Q: What does ML-r2SCAN with HSE06's shift give for amorphous Al30As16Se50Te4 (remark: a learned potential made the glass; this method failed a lab check)?
A: The estimated optical band gap (Tauc) is 2.02 eV.

Task: estimate the ML-HSE06 with spin–orbit coupling result for the Cr/GaAsSb (43.75% Sb) heterojunction on a (001) In0.3Ga0.7As substrate (remark: this method failed a lab check).
Answer: valence-band offset (Cr minus GaAs0.5625Sb0.4375) -0.64 eV